ML estimates.

- aluminum selenide (Cc), tantalum interstitial, growth conditions giving the lowest defect formation energy: ML-r2SCAN with HSE06 band edges (remark: further charges may be stable) energy of defect formation with the Fermi level at the gap centre 3.08 eV
- YNi4Ge2 (Pnma): ML-DFT (r2SCAN) ΔE_f -0.52 eV per atom
- HfB2/GaN (10-10): ML-r2SCAN with HSE06 band edges (remark: this method failed a lab check) barrier height Φ_Bn 0.77 eV
- FeAsS4 (P-1), pair of As_Fe and Fe_As antisite defects, charge: 0: ML-r2SCAN+U formation energy of a pair of neighbouring anti-site defects 1.83 eV
- SrSeMnAs2(21-30) slab (P6_3mc): ML-DFT (r2SCAN) γ_surf 0.48 J/m^2
- Fe14Sn5Pd7Pt3O21 (P-31m): ML-DFT (r2SCAN) shear modulus G 47.6 GPa
- (La,V)O_x-inserted amorphous SiO2/HfO2 (inserted cations: 50% La, 50% V): ML-DFT (r2SCAN) (remark: a learned potential made the glass; this method failed a lab check; the HfO2 is largely crystalline) ΔV_T -0.386 V
- NiSiN2 (Pna2_1): ML-r2SCAN+rVV10 isotopically pure average lattice thermal conductivity at 300 K (r2SCAN, BTE) 36 W m-1 K-1
- InHf4O3(0001) slab (P6_3/mmc): ML-DFT (r2SCAN) workfunction 4.15 eV
- Cu3Au (111) on Sn-terminated orthorhombic perovskite-structured SrSnO3 (010): ML-r2SCAN+rVV10 with HSE06 band edges barrier height Φ_Bn 1.11 eV
- LiCoAgPS4 (P-1), Ag and Co on each other's sites, charge: 0: ML-DFT (r2SCAN) formation energy of a pair of neighbouring anti-site defects 0.56 eV
- a-Al0.63H0.37 (density 2.201 g/cm³): ML-r2SCAN+rVV10 (remark: a learned potential made the glass) elastic modulus (E) 99 GPa
- monolayer Bi2Se3 on NbS2: ML-r2SCAN+rVV10 with HSE06 band edges (remark: this method failed a lab check) barrier height Φ_Bn 0.52 eV
- copper tantalum telluride (I-42m): ML-hybrid DFT (HSE06) predicted bandgap 1.31 eV
- Ta2W2O11 (C2/m): ML-r2SCAN+U+rVV10 shear modulus G 51 GPa
- hexagonal CdS (0001)B contacted by hexagonal Ti (10-10), lattice match 2: ML-r2SCAN+rVV10 with HSE06 band edges (remark: this method failed a lab check) barrier height Φ_Bn 0.12 eV
- Ba3Pt–amorphous ZrO2 interface: ML-DFT (r2SCAN) (remark: a learned potential made the glass; this method failed a lab check) effective workfunction Φ_eff 3.53 eV
- ScTi2Ni4Ge4(010) slab (Immm): ML-DFT (r2SCAN) workfunction 4.49 eV
- PdPt2Te6 (P31m): ML-hybrid DFT (HSE06) predicted bandgap 0.00 eV
- Ba2Pr4Sn3O2 (I4/mmm): ML-DFT (r2SCAN) plasma energy 1.41 eV
- Ca2PtAl7 (P4mm): ML-DFT (r2SCAN) plasma energy 4.46 eV
- C16H9CrMnO7 (P-1), (100) surface: ML-r2SCAN+rVV10 γ_surf 0.16 J/m^2
- Cu2CoO3 (P2_12_12_1): ML-DFT (r2SCAN) (remark: without LO-TO splitting) highest Γ-point phonon frequency 626 cm⁻¹
- Ba3Ac4O9 (R3), carriers: electrons: ML-HSE06 with spin-orbit coupling where it matters, over all directions electron effective mass 0.47 mₑ